Surrogate-model predictions (not first-principles results)

Crystal; Symmetry; Method; me* [m₀]
NaTaBr₃Cl₃; R3m, no. 160; ML-r²SCAN+rVV10; 2.25
Ra₆Li₂Ce₂Te₅SO₂₀; P-1, no. 2; ML-DFT-r2SCAN; 26.2
MgNi₃W₃SO₁₆; Amm2, no. 38; ML-DFT-r2SCAN; 3.0
Tm₂MnSe₄; Pca2₁, no. 29; ML-DFT-r2SCAN; 0.62